Learned estimates of DFT results:

Y2Cu2O5 (110) surface (Pna2_1)
functional: ML-r2SCAN meta-GGA
valence band maximum below the vacuum level: 4.08 eV

HgxMg1−xSe (x = 0.25)/HgxCd1−xS (x = 0.0625) heterojunction, coherently strained to (110)-oriented AlSb
functional: ML-HSE06+SOC
remark: this method failed a lab check
valence band discontinuity ΔE_v (positive if higher in Hg0.25Mg0.75Se): 0.05 eV

Cu3MnCr8Po16 (R3m)
functional: ML-r2SCAN meta-GGA
estimated bandgap: 0.00 eV

orthorhombic CuTe(001) grown on tetragonal MnF2(110)
functional: ML-r2SCAN+rVV10
remark: this method failed a lab check
work of separation W_sep: 0.28 J m⁻²